Machine-learning estimates, not calculations

{"compound": "3C-SiC", "system": "V_Si-Bi_Si", "method": "ML-HSE", "remark": "shallow levels aren't counted", "(+/0) level's depth below the conduction band minimum [eV]": 1.52}
{"compound": "baddeleyite-type HfO2", "system": "N_i-Al_Hf", "method": "ML-predicted HSE", "remark": "shallow levels aren't counted", "(4+/2+) level's depth below the conduction band minimum [eV]": 5.26}